Approximate values from a learned model for known or invented materials (not calculations):

With ML-r2SCAN+rVV10, we obtain for As5 Cs3 S21 Sc10 (space group P-1) a B0 of 34.5 GPa. Calculations on Ag4 Au4 La3 (space group Immm) with ML-r²SCAN yield an estimated bandgap of 0.00 eV. Calculations on Al2 Ga2 Mg1 O7 (space group P21/m) with ML-TASK yield an estimated bandgap of 5.21 eV. With ML-r²SCAN, we obtain for a (111)-oriented surface of Hf1 In2 O5 (space group Pbam) an ionization energy of 6.62 eV. With ML-r2SCAN on a learned potential's paths, we obtain for F vacancy hopping in Ba4 C4 Ca1 F2 N8 (space group P21/c) (ion charge: -1, path: the easiest) an Em of 1.75 eV. Calculations on Cl7 Na3 Pa1 (space group Cm) with ML-HSEsol (remark: without LO-TO splitting) yield an ω_max(Γ) of 303 cm-1. Calculations on the Sc3In/BP(001) metal-semiconductor junction with ML-r²SCAN yield an interface energy per unit area of -0.30 J/m^2. With ML-r²SCAN, we obtain for Mg2ZnCd4Se4S3 (space group P21) an electron effective mass m* of 0.184 m_e. With ML-r2SCAN+rVV10, we obtain for non-crystalline Ti0.78Y0.22O0.811N0.719 (remark: a learned potential made the glass) a mass density of 4.43 g/cm3. Calculations on non-crystalline Si14Ca16Sb13Se57 with ML-r²SCAN (remark: a learned potential made the glass) yield a low-frequency dielectric constant of 13.2. With ML-r2SCAN+rVV10, we obtain for a (30-1)-oriented surface of F4 Ga1 H1 (space group C2/c) an ionization energy of 10.16 eV. Calculations on P-6m2 WN(0001) on Cmc21 K2Se3(110) with ML-r2SCAN+rVV10 with HSE06 band edges (remark: this method failed a lab check) yield an n-type SBH of 1.13 eV. With ML-r²SCAN, we obtain for Ba2 Sc1 Zn2 (space group C2/m) a shear modulus of 9.4 GPa. Calculations on Ti interstitial migration in F3 K1 O1 Ti1 (space group Ama2) (ion charge: 2, path: the easiest) with ML-r2SCAN on a learned potential's paths yield an Em of 1.32 eV. With ML-r2SCAN+rVV10 with HSE06 band edges, we obtain for Cr3C2(001) (Pnma)/HfO2(110) (Pca21) (remark: this method failed a lab check) an n-type SBH of 1.93 eV. Calculations on Cu3Pt on amorphous ZrO2 with ML-r²SCAN (remark: a learned potential made the glass; this method failed a lab check) yield an effective work function of 4.39 eV.